Estimates for ideal, clean interfaces

According to surrogate r2SCAN+rVV10, Pnma ZrPtGe(100) on Fd-3m LaRu2(100) has an ideal work of separation (W_sep) of 3.74 J m⁻². According to surrogate r2SCAN+rVV10, P42/mnm NiF2(101) on F-43m ZnTe(110) has an ideal work of separation (W_sep) of 0.28 J m⁻². At the surrogate r2SCAN+rVV10 level, La(001) on MgGa2O4(001) (spinel structure) (remark: this method failed a lab check: a work of adhesion's change between two substrates) shows a separation work of 1.53 J m⁻². According to surrogate r2SCAN+rVV10, TiAlN2(001) [P4/mmm] [rock salt (100)] grown on Bi2GeTe4(0001) [R-3m] (remark: this method failed a lab check: work of separation) has an ideal work of separation (W_sep) of 0.91 J m⁻². According to surrogate r2SCAN+rVV10, ZrS3(001) [P21/m] grown on Ge(100) [Fd-3m] has an ideal work of separation (W_sep) of 0.61 J m⁻². According to surrogate r2SCAN+rVV10, IrGe(001) [Pnma] grown on CuInSe2(103) [I-42d] (remark: this method failed a lab check: work of separation) has an ideal work of separation (W_sep) of 1.51 J m⁻². According to surrogate r2SCAN+rVV10, Fm-3m HoTe(100) on P63/mmc Sc2O2S(0001) (remark: this method failed a lab check: work of separation) has an ideal work of separation (W_sep) of 0.74 J m⁻². According to surrogate r2SCAN+rVV10, W2B(101) [I4/mcm] grown on Mo(110) [Im-3m] has an ideal work of separation (W_sep) of 5.43 J m⁻². According to surrogate r2SCAN+rVV10, Nb3Au(111) [Pm-3n] grown on Nb3Pt(100) [Pm-3n] has an ideal work of separation (W_sep) of 4.42 J m⁻². At the surrogate r2SCAN+rVV10 level, Pm-3m TbMg(110) on Pnma Co2Si(100) shows an ideal work of separation (W_sep) of 3.73 J m⁻². According to surrogate r2SCAN+rVV10, Cmcm DyCl3(010) on F-43m InAs(111)A has an ideal work of separation (W_sep) of 0.41 J m⁻². According to surrogate r2SCAN+rVV10, Mg2Si(111) [Fm-3m] grown on Bi2O2Se(101) [I4/mmm] has an ideal work of separation (W_sep) of 1.19 J m⁻². According to surrogate r2SCAN+rVV10, PdGa(111) [P213] grown on Nd2O2S(0001) [P-3m1] (remark: this method failed a lab check: work of separation) has an ideal work of separation (W_sep) of 1.34 J m⁻². According to surrogate r2SCAN+rVV10, Nb3S4(10-10) [P63/m] grown on GeSe(001) [Pnma] (remark: this method failed a lab check: work of separation) has an ideal work of separation (W_sep) of 0.97 J m⁻². At the surrogate r2SCAN+rVV10 level, Na2PtO2(010) [Immm] grown on Ba2ZnN2(001) [I4/mmm] shows an ideal work of separation (W_sep) of 0.69 J m⁻². At the surrogate r2SCAN+rVV10 level, Pm-3m LiTl(111) on I4/mcm Mo5Ge3(110) shows an ideal work of separation (W_sep) of 1.97 J m⁻². According to surrogate r2SCAN+rVV10, Cu2CdSnTe4(101) [I-42m] grown on ZnS(110) [F-43m] has an ideal work of separation (W_sep) of 0.42 J m⁻². At the surrogate r2SCAN+rVV10 level, YSi2(001) [I41/amd] grown on RuAl(100) [Pm-3m] shows an ideal work of separation (W_sep) of 5.49 J m⁻². According to surrogate r2SCAN+rVV10, Fm-3m Pt(110) on R-3m HgIn(10-14) has an ideal work of separation (W_sep) of 3.36 J m⁻². At the surrogate r2SCAN+rVV10 level, Pnnm PtGe2(101) on Pnma YCuS2(100) (remark: this method failed a lab check: work of separation) shows an ideal work of separation (W_sep) of 0.83 J m⁻². At the surrogate r2SCAN+rVV10 level, MoC(11-20) [P-6m2] grown on PbS(100) [Fm-3m] (remark: this method failed a lab check: work of separation) shows an ideal work of separation (W_sep) of 1.88 J m⁻². At the surrogate r2SCAN+rVV10 level, I4/mcm Zr2Ni(211) on Pm-3n V3Sb(110) shows an ideal work of separation (W_sep) of 4.63 J m⁻². At the surrogate r2SCAN+rVV10 level, Nb3Sn(110) [Pm-3n] grown on Sr3SiO(100) [Pnma] (remark: this method failed a lab check: work of separation) shows an ideal work of separation (W_sep) of 1.95 J m⁻². According to surrogate r2SCAN+rVV10, Pm-3m TiRe(100) on I-4 Ni3P(110) has an ideal work of separation (W_sep) of 4.87 J m⁻². According to surrogate r2SCAN+rVV10, NbAs(001) [I41md] grown on KI(100) [Fm-3m] (remark: this method failed a lab check: work of separation) has an ideal work of separation (W_sep) of 0.7 J m⁻². According to surrogate r2SCAN+rVV10, Nb5Ge3(110) [I4/mcm] grown on Nb5Se4(110) [I4/m] has an ideal work of separation (W_sep) of 2.23 J m⁻². At the surrogate r2SCAN+rVV10 level, Ccce AuSn4(001) on R-3m As(0001) shows an ideal work of separation (W_sep) of 0.5 J m⁻². According to surrogate r2SCAN+rVV10, PtSe2(0001) [P-3m1] grown on K2O(111) [Fm-3m] (remark: this method failed a lab check: work of separation) has an ideal work of separation (W_sep) of 0.42 J m⁻². At the surrogate r2SCAN+rVV10 level, Pnma SrZrO3(001) on Pm-3m TlBr(110) shows an ideal work of separation (W_sep) of 0.83 J m⁻². At the surrogate r2SCAN+rVV10 level, P-6m2 MoP(0001) on P-31c Ti3O(0001) shows an ideal work of separation (W_sep) of 5.27 J m⁻². According to surrogate r2SCAN+rVV10, Ir4Si5(001) [P21/m] grown on Mo2C(101) [Pbcn] has an ideal work of separation (W_sep) of 4.6 J m⁻². At the surrogate r2SCAN+rVV10 level, Nb(111) [Im-3m] grown on InP(110) [F-43m] (remark: this method failed a lab check: work of separation) shows an ideal work of separation (W_sep) of 3.18 J m⁻².